Estimated by a model fitted to DFT

## silicon, extra Cr atom between lattice sites paired with the Se-on-Si substitution at nearest-neighbour distance
ML-HSE06 results
neutral binding energy: 0.98 eV

## α-quartz SiO2 (space group P3221), F-on-O substitution in the first coordination shell of an extra N atom between lattice sites
ML-predicted HSE06 results
charge-conserving binding energy for F_O(+1) + N_i(-1) → F_O–N_i(0): 3.73 eV

## 4H-SiC (space group P63mc), Te_Si-O_i pair
ML-predicted HSE06 results
binding energy for all-neutral constituents: 1.9 eV

## polar orthorhombic HfO2, Fe_i defect as a nearest neighbour of the Hf vacancy
ML-estimated HSE06 results
E_B (neutral): 7.27 eV